1. Imm2 Cu2GeTe3(010) on Pbcm CaNb2O4(010): ML-r2SCAN+rVV10 with HSE06 band edges (remark: this method failed a lab check) hole barrier 0.13 eV